Surrogate-model predictions

When Fm-3m LaS(100) on Pnma SrHfO3(010) is calculated with ML-estimated r2SCAN+rVV10 (remark: this method failed a lab check: work of separation), the separation work is 1.82 J/m^2.
We ran ML-estimated r2SCAN+rVV10 on a CuAl (001)/MgAl₂O₄ (110) junction (remark: this method failed a lab check: work of separation) and found that its separation work is 1.64 J/m^2.
We ran ML-estimated r2SCAN+rVV10 on Im-3m Li(110) on R3c ZnSnO3(11-20) (remark: this method failed a lab check: work of separation) and found that its separation work is 3.04 J/m^2.
When a HgF₂ (111)/MgBe₂N₂ (0001) junction is calculated with ML-estimated r2SCAN+rVV10, the separation work is 1.34 J/m^2.
When P42/mnm MoO2(100) on Pna21 LiB3O5(100) is calculated with ML-estimated r2SCAN+rVV10 (remark: this method failed a lab check: work of separation), the separation work is 1.22 J/m^2.
When a PaIr₃ (111)/hexagonal BN (0001) junction is calculated with ML-estimated r2SCAN+rVV10 (remark: this method failed a lab check: work of separation), the separation work is 0.55 J/m^2.
When Ga(010) on Mo-ended MoB2(0001) (rhombohedral MoB2 structure) is calculated with ML-estimated r2SCAN+rVV10 (remark: this method has passed no lab check, and failed one on pairs that react), the ideal work of separation (W_sep) is 3.82 J/m^2.
When P42/mnm IrO2(100) on Pm-3m MgAu(110) is calculated with ML-estimated r2SCAN+rVV10, the separation work is 3.37 J/m^2.
When P6/mmm YCu5(10-10) on Pmn21 Cu2HgSiS4(010) is calculated with ML-estimated r2SCAN+rVV10 (remark: this method failed a lab check: work of separation), the separation work is 1.67 J/m^2.
When an OsAl₂ (101)/SnS₂ (0001) junction is calculated with ML-estimated r2SCAN+rVV10, the separation work is 1.84 J/m^2.
We ran ML-estimated r2SCAN+rVV10 on a TaIr₃ (111)/PaIr₃ (100) junction and found that its separation work is 5.06 J/m^2.
We ran ML-estimated r2SCAN+rVV10 on CoAl(110) on Ta-ended TaN(0001) (tungsten carbide structure) (remark: this method has passed no lab check, and failed one on pairs that react) and found that its ideal work of separation (W_sep) is 5.15 J/m^2.
When a LiPb (112̄0)/Nb₅Si₃ (110) junction is calculated with ML-estimated r2SCAN+rVV10, the separation work is 2.16 J/m^2.
We ran ML-estimated r2SCAN+rVV10 on an Os (0001)/MgF₂ (101) junction (remark: this method failed a lab check: work of separation) and found that its separation work is 0.92 J/m^2.
When Fm-3m Th(110) on Fm-3m TaC(100) is calculated with ML-estimated r2SCAN+rVV10, the separation work is 2.28 J/m^2.
When a Ti₅Si₃ (101̄1)/Pd₃B (001) junction is calculated with ML-estimated r2SCAN+rVV10, the separation work is 3.82 J/m^2.
When CuAu (101) bonded to rutile-structured MgF₂ (101) is calculated with ML-estimated r2SCAN+rVV10 (remark: this method failed a lab check: a work of adhesion's change between two substrates), the ideal work of separation (W_sep) is 0.49 J/m^2.
We ran ML-estimated r2SCAN+rVV10 on a HgIn (112̄0)/SrS₂ (001) junction (remark: this method failed a lab check: work of separation) and found that its separation work is 0.89 J/m^2.
We ran ML-estimated r2SCAN+rVV10 on P6/mmm NdGa2(10-11) on Im-3m W(100) and found that its separation work is 3.88 J/m^2.
We ran ML-estimated r2SCAN+rVV10 on I4/mmm TiGa3(112) on F-43m GaP(110) (remark: this method failed a lab check: work of separation) and found that its separation work is 1.47 J/m^2.
We ran ML-estimated r2SCAN+rVV10 on an Au (111)/AgInSe₂ (110) junction (remark: this method failed a lab check: work of separation) and found that its separation work is 0.92 J/m^2.
When a LaRh (010)/YSF (101̄0) junction is calculated with ML-estimated r2SCAN+rVV10 (remark: this method failed a lab check: work of separation), the separation work is 1.09 J/m^2.
We ran ML-estimated r2SCAN+rVV10 on a Zn (0001)/LaPt₂ (100) junction and found that its separation work is 2.27 J/m^2.
We ran ML-estimated r2SCAN+rVV10 on a Ti₆O (0001)/cubic GeTe (111) junction (remark: this method failed a lab check: work of separation) and found that its separation work is 2.77 J/m^2.
We ran ML-estimated r2SCAN+rVV10 on Fm-3m Ni(111) on Fm-3m NbC(100) and found that its separation work is 3.11 J/m^2.
When P3121 BaZnO2(10-12) on F-43m CdSe(100) is calculated with ML-estimated r2SCAN+rVV10, the separation work is 1.62 J/m^2.
We ran ML-estimated r2SCAN+rVV10 on a ThNi₂ (101̄0)/Re (0001) junction and found that its separation work is 4.21 J/m^2.
We ran ML-estimated r2SCAN+rVV10 on a Ti₃AlC₂ (0001)/AlAs (111)A junction (remark: this method failed a lab check: work of separation) and found that its separation work is 3.05 J/m^2.
When a Ge (100)/CaSe (100) junction is calculated with ML-estimated r2SCAN+rVV10, the separation work is 0.87 J/m^2.
We ran ML-estimated r2SCAN+rVV10 on Fm-3m LaSe(100) on R-3m RbSmSe2(10-11) (remark: this method failed a lab check: work of separation) and found that its separation work is 0.59 J/m^2.
We ran ML-estimated r2SCAN+rVV10 on a Ca₂SiO₄ (010)/RbHoS₂ (101̄4) junction and found that its separation work is 0.86 J/m^2.
When Ga (010) bonded to SiC (110) (zinc blende type) is calculated with ML-estimated r2SCAN+rVV10 (remark: this method failed its lab check), the ideal work of separation (W_sep) is 2.57 J/m^2.